# Output of a DFT surrogate for known or invented materials

tetragonal LaPd8Se4 (I4mm); ML-r²SCAN; enthalpy of formation -0.55 eV per atom
monoclinic BeCuGe3O8 (C2); ML-r²SCAN+U; predicted energy gap 2.47 eV
Sr6SnPW2Cl3O15 (P-1); ML-r²SCAN; predicted energy gap 3.44 eV
amorphous Hf0.42Ge0.28Ti0.16Al0.14O1.93; ML-r²SCAN (remark: a learned potential made the glass); dielectric constant κ (static) 14.5
orthorhombic LiBiTa2O7 (100) (Pmc21), from the bulk band edges; ML-r²SCAN; valence band maximum below the vacuum level 6.90 eV
rhombohedral LiBePO4 (R3); ML-r²SCAN; high-frequency relative permittivity 2.49
triclinic Ge (P-1), substitutional Dy dopant; ML-HSE06 (remark: further charges may be stable; 4f levels left out); (0/+1) donor level above the valence band 0.24 eV
amorphous Nb$_{22.4}$Bi$_{8.7}$O$_{68.9}$; ML-r²SCAN with HSE06's shift (remark: a learned potential made the glass; this method failed a lab check); predicted Tauc gap energy ET 3.91 eV
monoclinic Bi2O3 (010)/cubic GaAs (100) interface, coincidence cell 4; ML-r²SCAN+rVV10 with HSE06 band edges; valence band offset ΔEv (positive if lower in GaAs) -1.83 eV
tetragonal SiSe2 (I41/acd), missing Si atom, in the growth that favours it most; ML-r²SCAN+rVV10 with HSE06 band edges (remark: further charges may be stable); ΔHf (EF = E_VBM + Eg/2) 1.79 eV
Ce(001) on LaPO4(001) (monazite structure); ML-r²SCAN+rVV10 (remark: this method failed a lab check); W_sep 1.14 J/m²
triclinic RuRh5Sb6 (P-1); ML-r²SCAN; unscreened plasma frequency 2.80 eV
crystalline TaCr/ZrO2; ML-r²SCAN (remark: a learned potential made the glass); unrelaxed work of adhesion 3.67 J/m²
amorphous Ta83Ge17 oxide; ML-r²SCAN with HSE06's shift (remark: a learned potential made the glass; this method failed a lab check); predicted Tauc gap energy ET 4.76 eV
C22H24CoN4O8 (P-1); ML-r²SCAN+rVV10; CBM effective mass 8.9 m0
amorphous K54Si46 oxide; ML-r²SCAN (remark: a learned potential made the glass); dielectric constant κ (static) 6.62
MgCr3O(PO4)3 (P21/m), (100) surface, from the bulk band edges; ML-r²SCAN+U; valence band maximum below the vacuum level 6.58 eV
tetragonal V2RuPd (P4/nmm); ML-r²SCAN; G 79 GPa
Ba3Ca4CdO8 (P1); ML-r²SCAN; κL (avg., isotopically pure, 300 K, r2SCAN-BTE) 2.01 W/m-K
interface between Ta3Sb and GaN (000-1); ML-r²SCAN with HSE06 band edges (remark: this method failed a lab check); barrier height ΦBn 0.76 eV
monoclinic CaHf2Al4Ir (P2/c); ML-r²SCAN; room-temperature resistivity 45.3 μΩ-cm
orthorhombic MoCr2Ga (Ama2); ML-r²SCAN; unscreened plasma frequency 2.72 eV
amorphous Zn0.59Sn0.41O1.41; ML-r²SCAN+rVV10 (remark: a learned potential made the glass); mass density (ρ) 6.17 g/cc
MAX-phase Ti2AlN (0001)/hexagonal LaSeF (0001) contact; ML-r²SCAN+rVV10 with HSE06 band edges (remark: this method failed a lab check); barrier height ΦBn -0.10 eV
monoclinic Bi2(SO4)(TeO3)2 (100) (C2/c), from the bulk band edges; ML-HSE06; valence band maximum below the vacuum level 7.46 eV
FrRbRaSrBi2 (Pmc21), (010) surface; ML-r²SCAN; valence band maximum below the vacuum level 2.24 eV
amorphous Ge0.29Si0.23Te0.4Se0.08; ML-r²SCAN with HSE06's shift (remark: a learned potential made the glass; this method failed a lab check); predicted Tauc gap energy ET 0.76 eV
monoclinic YTl3O6 (P21/m); ML-r²SCAN; clamped-ion permittivity ε∞ computed with the r2SCAN functional 6.44
cubic AgNbF6 (Fm-3m); ML-r²SCAN; effective hole mass 4.2 m0
rhombohedral Pb4GeTeS4 (R3m); ML-r²SCAN and r²SCAN+rVV10; ε(0) 159
Ni2Si on c-BN(001); ML-r²SCAN with HSE06 band edges (remark: this method failed a lab check); barrier height ΦBn 3.32 eV
amorphous Zr0.85Sb0.15; ML-r²SCAN with HSE06's shift (remark: a learned potential made the glass; this method failed a lab check); predicted Tauc gap energy ET 2.60 eV